Values estimated by a neural network for known or invented materials (not first-principles results)

Task: estimate the ML-r2SCAN+rVV10 result for Cs3HTe (space group Pm-3m) (at 300 kelvin).
Answer: lattice thermal conductivity κL 0.67 W/mK